Machine-learning estimates, not calculations

According to ML-r²SCAN+rVV10, a hexagonal Hf₂S(0001)/hexagonal Zr₃Al₃C₅(0001) stack has a work of separation of 4.3 J/m². According to ML-r²SCAN+rVV10, I4/mmm SrO2(001) on R-3c InF3(10-14) has a work of separation of 0.82 J/m².